Estimates for ideal, clean interfaces

When AgInTe2 (110) with a SiC2N4 (110) overlayer is calculated with ML-predicted r2SCAN+rVV10, the work of separation is 0.3 J/m2.